Neural-network predictions for known or invented materials (not calculations):

[ML-DFT-r2SCAN] VCa₃O₆ [No. 148]: ωp = 0.89 eV
[ML-DFT-r2SCAN] In₃NiSr [No. 107]: ωp = 5.24 eV
[ML-DFT-r2SCAN] Sn₂Ag₆AlY₃Ca₄ [No. 69]: ωp = 2.67 eV
[ML-DFT-r2SCAN] Mo₇SnIn₅VSr₃ [No. 146]: ωp = 1.82 eV
[ML-DFT-r2SCAN] AgRuCoV [No. 47]: ωp = 3.75 eV
[ML-DFT-r2SCAN] GaPt₅Hf₆ [No. 71]: ωp = 4.20 eV
[ML-DFT-r2SCAN] Ga₃PdY₃Ge₂ [No. 189]: ωp = 3.39 eV
[ML-DFT-r2SCAN] Ga₂InZr₆ [No. 189]: ωp = 3.25 eV